Estimated by a model fitted to DFT

With ML-estimated r²SCAN+rVV10, we obtain for the Cu3Au(111)/ScPO4(100) interface (remark: this method failed a lab check: a work of adhesion's change between two substrates) an interfacial cleavage energy of 0.57 J/m2.
Calculations on a cubic YB12(111)/hexagonal BeO(0001)A junction with ML-estimated r²SCAN+rVV10 (remark: this method failed a lab check: work of separation) yield a work of separation (WoS) of 3.17 J/m2.
With ML-estimated r²SCAN+rVV10, we obtain for a cubic LuMg(100)/orthorhombic Ni2Si(001) junction a work of separation (WoS) of 4.27 J/m2.
Calculations on a CsCl-type HoRh(111)/rhombohedral RbHoSe2(10-14) junction with ML-estimated r²SCAN+rVV10 (remark: this method failed a lab check: work of separation) yield a work of separation (WoS) of 1.27 J/m2.
Calculations on a pyrochlore Gd2Ti2O7(100)/orthorhombic Ag2BaSnSe4(001) junction with ML-estimated r²SCAN+rVV10 yield a work of separation (WoS) of 0.92 J/m2.
Calculations on a cubic TiW(100) [bcc (100)]/orthorhombic Ni2Si(101) junction with ML-estimated r²SCAN+rVV10 yield a work of separation (WoS) of 4.44 J/m2.
Calculations on a cubic Ir(100)/cubic NiMnSb(110) junction with ML-estimated r²SCAN+rVV10 yield a work of separation (WoS) of 4.29 J/m2.
With ML-estimated r²SCAN+rVV10, we obtain for Cmc21 BaZnF4(010) on P21/m ZrS3(001) a work of separation (WoS) of 0.23 J/m2.
Calculations on a cubic YZn(100)/cubic LaSn3(111) junction with ML-estimated r²SCAN+rVV10 yield a work of separation (WoS) of 2.19 J/m2.
With ML-estimated r²SCAN+rVV10, we obtain for Ni(111) on ReB2(10−10) (rhenium diboride structure) (remark: this method has passed no lab check, and failed one on pairs that react) an interfacial cleavage energy of 4.78 J/m2.
Calculations on a rhombohedral Zr3O(11-23)/hexagonal PtSn(10-11) junction with ML-estimated r²SCAN+rVV10 yield a work of separation (WoS) of 3.56 J/m2.
With ML-estimated r²SCAN+rVV10, we obtain for a polar orthorhombic ZrO2(100)/hexagonal ZnO(10-10) junction a work of separation (WoS) of 1.82 J/m2.
Calculations on a bcc Cs(111)/cubic PbSe(111) junction with ML-estimated r²SCAN+rVV10 (remark: this method failed a lab check: work of separation) yield a work of separation (WoS) of 0.85 J/m2.
Calculations on a cubic Laves phase YRh2(100)/orthorhombic Ir2Si(001) junction with ML-estimated r²SCAN+rVV10 yield a work of separation (WoS) of 3.62 J/m2.
Calculations on Pm-3m Ca3PN(100) on Fm-3m BaSe(100) with ML-estimated r²SCAN+rVV10 yield a work of separation (WoS) of 0.77 J/m2.
With ML-estimated r²SCAN+rVV10, we obtain for an orthorhombic HfSi(210)/FeB-type ZrGe(010) junction a work of separation (WoS) of 2.72 J/m2.
Calculations on a monoclinic TaSb2(10-1)/M-LiTa3O8(010) junction with ML-estimated r²SCAN+rVV10 (remark: this method failed a lab check: work of separation) yield a work of separation (WoS) of 0.48 J/m2.
With ML-estimated r²SCAN+rVV10, we obtain for the Mo(110)/Si2N2O(010) interface (remark: this method failed its lab check) an interfacial cleavage energy of 2.68 J/m2.
Calculations on a trigonal Ni2In3(01-11)/orthorhombic WTe2(001) junction with ML-estimated r²SCAN+rVV10 yield a work of separation (WoS) of 0.76 J/m2.
Calculations on a tetragonal Cr5B3(001)/β-Co(100) junction with ML-estimated r²SCAN+rVV10 yield a work of separation (WoS) of 6.31 J/m2.
Calculations on the Al(111)/ZrSiO4(101) interface with ML-estimated r²SCAN+rVV10 (remark: this method failed a lab check: a work of adhesion's change between two substrates) yield an interfacial cleavage energy of 1.15 J/m2.
With ML-estimated r²SCAN+rVV10, we obtain for a cubic LaSb(100)/body-centered cubic Na(100) junction a work of separation (WoS) of 0.54 J/m2.
Calculations on P4/nmm TaMoN(001) on Fm-3m HgPo(110) with ML-estimated r²SCAN+rVV10 yield a work of separation (WoS) of 1.35 J/m2.
With ML-estimated r²SCAN+rVV10, we obtain for a L12 NbRh3(110)/chalcopyrite CaGeN2(110) junction (remark: this method failed a lab check: work of separation) a work of separation (WoS) of 3.03 J/m2.